Machine-learning estimates for real and hypothetical materials (not calculations).

Calculations on tetragonal AgAlSiTe₄ in #82 with ML-DFT (r2SCAN) yield a formation energy from the elements of -0.28 eV/atom.
Calculations on melt-quenched amorphous Ga-Sn-Zn-O (cation ratio Ga:Sn:Zn = 57:30:13) with ML-DFT (r2SCAN) (remark: a learned potential made the glass) yield an ε(0) of 12.9.